Machine-learning estimates, not calculations

crystal, system, theory, binding energy (attraction positive) for Be_B(-1) + W_B(0) → Be_B–W_B(-1) [eV]
cubic BN, Be-on-B substitution immediately neighbouring W occupying one B site, estimated HSE06, 0.28